- Cd₀.₁₈₇₅Zn₀.₈₁₂₅S/GaSb₀.₁₈₇₅As₀.₈₁₂₅ heterostructure on a (001) GaAs substrate: ML-HSE06+SOC (remark: this method failed a lab check) conduction band offset of GaAs₀.₈₁₂₅Sb₀.₁₈₇₅ with respect to Zn₀.₈₁₂₅Cd₀.₁₈₇₅S -0.02 eV
- titanium tin oxide (TiSnO₂) (R3̄m, #166): ML-HSE06 hybrid DFT estimated band gap Eg 0.00 eV
- β-Al₀.₂₅In₀.₅Ga₁.₂₅O₃/β-Ga₂O₃ heterostructure on a (010) β-Al₁.₅Ga₀.₅O₃ substrate: an ML model of a dielectric-dependent hybrid+SOC (remark: this method failed a lab check) conduction band offset of β-Ga₂O₃ with respect to β-Al₀.₂₅In₀.₅Ga₁.₂₅O₃ 0.42 eV
- strontium potassium oxide (SrK₂O₄) (I4₁/a, #88): ML-r2SCAN meta-GGA static relative permittivity 8.6
- lithium yttrium copper phosphide (Li₂YCuP₂) (P3m1, #156): ML-r2SCAN meta-GGA incompressibility 81 GPa
- lead cobalt vanadium oxide (PbCo₂V₂O₈) (P2₁/m, #11): ML-r²SCAN+U+rVV10 modulus of rigidity 40.0 GPa
- Rh(001) on MoB2(01−12) (rhombohedral MoB2 structure): ML-r²SCAN+rVV10 (remark: this method failed a lab check) ideal work of separation (W_sep) 4.71 J m-2
- chromium rhodium carbide (Cr₂Rh₂C) (R3̄m, #166), neutral V_Rh defect, Rh-rich chemical potentials: ML-r2SCAN meta-GGA formation energy 2.05 eV
- hafnium molybdenum zinc silicide (HfMoZn₂Si₂) (Pmn2₁, #31): ML-r²SCAN+rVV10 modulus of rigidity 89 GPa
- RbLiHfS3 (Cmcm): ML-r²SCANh static relative permittivity 19.8
- Ta2Fe3Ru (P63/mmc): ML-r2SCAN meta-GGA formation enthalpy -0.10 eV atom⁻¹
- barium bismuth oxide (Ba₇Bi₈O₂₄) (I4̄, #82): ML-HSE06 hybrid DFT estimated band gap Eg 0.00 eV
- NaKC₁₄Bi₆ (P6, #168): ML-r²SCAN+rVV10 estimated band gap Eg 0.00 eV
- cadmium beryllium selenide (Cd₄BeSe₅) (I4̄, #82): ML-r²SCAN, quasi-harmonic to first order mean linear thermal expansion coefficient at 300 K from r2SCAN 5.9 ×10⁻⁶ K⁻¹
- LaMg2Ir2Ag2 (R-3m): ML-r2SCAN meta-GGA estimated band gap Eg 0.00 eV
- amorphous Hf63Si25Sr12 oxide: ML-r²SCAN with HSE06's shift (remark: a learned potential made the glass; this method failed a lab check) estimated Tauc gap 5.75 eV
- P (R-3m), dilute Mn solute: ML-r²SCAN+rVV10 enthalpy of dissolution of the solute from its elemental form 0.17 eV
- Pm3̄n Nb₃Ge(110) grown on Fm3̄m ScAs(100): ML-r²SCAN+rVV10 (remark: this method failed a lab check) separation work 2.68 J m-2
- P3̄m1 Sb₂Te(0001) grown on I4₁/amd ThCl₄(001): ML-r²SCAN+rVV10 (remark: this method failed a lab check) separation work 0.23 J m-2
- Tb₄N₂Se₃ (C2/m, #12): ML-HSE06 hybrid DFT static relative permittivity 14.8
- vanadium nickel tin selenide (VNi₂Sn₃Se₁₄) (C2/m, #12): ML-HSE06 hybrid DFT estimated band gap Eg 0.08 eV
- a-Al₀.₇₇Bi₀.₂₃O₀.₆₅₉N₀.₅₆₁: ML-r²SCAN+rVV10 (remark: a learned potential made the glass) Young's modulus of elasticity 137 GPa
- La₁₆Al₄TeO₃ (Cmmm, #65): ML-r2SCAN meta-GGA unscreened plasma frequency 2.30 eV
- amorphous Al67Mg17Ba16 oxide: ML-r²SCAN+rVV10 (remark: a learned potential made the glass) energy of formation ΔEf -3.20 eV atom⁻¹
- Mg3Ti8Be3As6N6 (R-3), (10-11) surface: ML-r2SCAN meta-GGA energy of hydrogen adsorption with the regularized-restored SCAN (r²SCAN) functional -0.64 eV
- Mo₃Os on top of ZnO(101̄0): ML-r²SCAN with HSE06 band edges (remark: this method failed a lab check) electron barrier height -0.04 eV
- P2/c InNbO4(010) on P-31m SrSb2O6(10-11), fit 2: ML-r²SCAN+rVV10 with HSE06 band edges valence band offset of InNbO₄ with respect to SrSb₂O₆ 0.56 eV
- Fm3̄m Co₂FeAl(110) grown on Pnma YFeO₃(001): ML-r²SCAN+rVV10 (remark: this method failed a lab check) separation work 2.03 J m-2
- strontium scandium nickel oxide (Sr₃ScNi₂O₉) (C2, #5): ML-r²SCAN+U formation enthalpy -2.32 eV atom⁻¹
- Fm3̄m CaF₂(110) grown on Pnma GeS(100): ML-r²SCAN+rVV10 (remark: this method failed a lab check) separation work 0.34 J m-2
- CsInSiO₄ (C222₁, #20): ML-r2SCAN meta-GGA (remark: without LO-TO splitting) highest-frequency Γ mode without LO–TO splitting 1015 cm^-1
- Li3FeN2 (Ibam), neutral Li vacancy, Li-rich: ML-r2SCAN meta-GGA formation energy 1.78 eV